Rough figures, taken from calculations and perturbed at random

* monoclinic HfO2, pair made of tin substituting for hafnium and tin substituting for hafnium: approximate HSE (0/2-) defect level above the top of the valence band 4.73 eV